Compound & Space group & Case & Method & Work function φ [eV] \\
\hline
MgZn5Cr5Sn & Pmmm & (102) surface & ML-DFT (r2SCAN) & 4.1 \\
Mn2Sc3 & I4/mmm & (001) surface & ML-DFT (r2SCAN) & 3.2 \\